| formula | symmetry | method | Pugh's ratio B/G |
|---|---|---|---|
| orthorhombic ordered LaGe₀.₇₅Sn₀.₂₅ | Pmm2, No. 25 | ML-r²SCAN | 1.7 |